About these data: all values are estimated by a machine-learned model of the named method and are neither calculated nor measured. Some random noise has been added.

Method: surrogate r2SCAN; property: segregation energy (energy change on moving the dopant from inside the semiconductor to its most stable interface site); structure: the Au/SiGe(001) interface with the Bi-on-Si substitution (remark: an idealized interface); value: -1.2 eV.
If you need the bulk-to-interface transfer energy (dopant energy at the best interface site minus that in the semiconductor) for Mg on a host lattice site at the boundary between SiGe(110) and a film of Ir2Si (remark: an idealized interface), surrogate r2SCAN gives -2.3 eV.
For the segregation energy per atom (most stable interface position minus a position inside the semiconductor) for an interstitial Hf atom at the interface between Be (hcp) and Ge(110) (remark: an idealized interface), the surrogate r2SCAN value is -2.4 eV.
Here the segregation energy (best interface site versus semiconductor bulk, negative values favour pile-up) for substitutional Ge on the Si site at the interface between VNi3 and Si(110) (remark: an idealized interface) is given by surrogate r2SCAN as 0.2 eV.
The table lists the surrogate r2SCAN dopant segregation energy (positive if the dopant prefers the semiconductor interior to every interface site) for B on the Si sublattice placed at the TiGe2 (C54)-on-Si(111) interface (remark: an idealized interface) as -1.2 eV.
For a system consisting of interstitial C where ZrGe2 (C49) meets Ge(001) (remark: an idealized interface), the surrogate r2SCAN segregation energy (minimum dopant energy over interface sites minus its energy within the semiconductor) is -3.2 eV.
Q: What is the surrogate r2SCAN interface segregation energy for one S atom in an interstitial position in the interfacial region of CaSi (CrB type)/SiGe(001) (remark: an idealized interface)? A: -4.37 eV.
In this work, the dopant segregation energy for a substitutional Mg atom located at the Si(001)/BaGe6 boundary (remark: an idealized interface) at the surrogate r2SCAN level is -2.6 eV.
The value we adopt for the surrogate r2SCAN bulk-to-interface transfer energy (dopant energy at the best interface site minus that in the semiconductor) of Ge on the Si sublattice in the interfacial region of WC/Si(001) (remark: an idealized interface) is 0.1 eV.
Entry for one N atom in an interstitial position at the YAs/Si(001) interface (remark: an idealized interface): surrogate r2SCAN bulk-to-interface segregation energy = -2.4 eV.
This section concerns the Pb/Si(001) heterointerface hosting a single vanadium interstitial (remark: an idealized interface), whose segregation energy (minimum dopant energy over interface sites minus its energy within the semiconductor) in surrogate r2SCAN is -0.51 eV.
In the surrogate r2SCAN description of Sb substituting for Si where VN meets Si(001) (remark: an idealized interface), the segregation energy (best interface site versus semiconductor bulk, negative values favour pile-up) is -0.7 eV.
The surrogate r2SCAN functional places the segregation energy (negative when the best interface site is more stable than a site inside the semiconductor) for an extra Co atom between lattice sites at the plane of contact between Ni and SiGe(110) (remark: an idealized interface) at about -2.1 eV.
The surrogate r2SCAN energy of segregation (dopant at the optimal interface site minus dopant in the semiconductor) for interstitial Sc at the Ge(110) face beneath a layer of CaSi (CrB type) (remark: an idealized interface) is -1.05 eV.
According to surrogate r2SCAN, the dopant segregation energy for interstitial Nb at the buried interface of Rh-covered Si(111) (remark: an idealized interface) equals -2.16 eV.
For the best-site segregation energy (interface minus semiconductor interior) of the PtAl2 (relaxed from COD 9009032)/Ge(001) interface with a single Ni interstitial (remark: an idealized interface), surrogate r2SCAN yields about -1.5 eV.
Modelling the Zr5Ge3/Si(111) interface with S on a host lattice site (remark: an idealized interface) with surrogate r2SCAN, one finds that the interfacial segregation energy is -2.03 eV.
